The ML-estimated lattice thermal conductivity of TaSiCo is on the order of 30.8 W/(m K).